LiGeSnN3 [Cc]
functional: ML-G0W0 with spin-orbit coupling
estimated band gap: 3.09 eV

AgO2 [P21/c]
functional: ML-HSE06
estimated band gap: 1.15 eV

KTmHgS3 [C222, orthorhombic]
functional: ML-HSE06+D3
remark: 4f levels left out
estimated band gap: 2.74 eV

KSrH3 [Pm-3m]
functional: ML-HSE06
estimated band gap: 3.86 eV

GdGaAsPS3O4 [P-1, triclinic]
functional: ML-HSE06
estimated band gap: 3.42 eV

K2ReCl4F2 [P-1, triclinic]
functional: ML-HSE06
estimated band gap: 3.19 eV

LiZrMgGe [F-43m, cubic]
functional: ML-HSE06
estimated band gap: 0.00 eV

Be4Si3GeP8 [Cc, monoclinic]
functional: ML-GW (G₀W₀@r2SCAN)
estimated band gap: 1.89 eV

RbNa2BS3 [Pmmn, orthorhombic]
functional: ML-HSE06
estimated band gap: 3.62 eV

ZrMn4P2 [P42/mnm, tetragonal]
functional: ML-HSE06
estimated band gap: 0.00 eV

RbKSn2O3 [P213, cubic]
functional: ML-HSE06
estimated band gap: 2.06 eV

NaHfS2 [P63/mmc, hexagonal]
functional: ML-HSE06
estimated band gap: 0.00 eV